Surrogate-model predictions

According to ML-predicted r2SCAN+rVV10, Fm$\bar{3}$m InTe(110) on P$\bar{4}$m2 CdZnTe$_2$(001) [zincblende (100)] (remark: this method failed a lab check: work of separation) has a work of separation (WoS) of 0.48 J m-2.